Estimates, from a fitted model

# ML-estimated incompressibility [GPa]; ML-estimated formation enthalpy [eV per atom]; ML-estimated thermal conductivity [W/(m K)]
ZrV2ZnO8, 130 -2.64 2.61
As2H2CSe2O14, 31 -1.07 2.08
TlPO3, 28 -2.00 1.36
EuInAs, 44 -0.93 1.83
TiCoNi, 180 -0.37 12.8
TiFeGe, 160 -0.55 5.5
Y2CrGa4Ge2, 90 -0.56 11.8
Si12Pt, 110 -0.10 18.6